Estimates, from a fitted model

For each compound: ML-estimated energy gap [eV]; ML-estimated highest optical phonon frequency [THz]; ML-estimated bulk modulus [GPa]
Cs3In3Se8O24 = 4.57 26.4 27
Zn2Cu(VO4)2 (space group P21/c, monoclinic) = 2.16 26.9 100
Cs0.03K1.97PtI6 = 1.35 5.70 15
Ca2PbS4 = 1.97 10.7 47
Ca2ZnTeS6 = 2.19 12.0 44
Te0.94S0.06 = 0.44 6.11 20
Rb3TaO4 = 4.65 23.2 36
AlOF = 9.91 23.6 160